A fitted model's guesses for known or invented materials.

crystal; theory; remark; work per unit area to separate the interface into two free surfaces [J/m²]
P63/mcm Zr5Ge3(10-10) on Pnma CoB(210); ML-r2SCAN+rVV10; this method failed a lab check; 4.31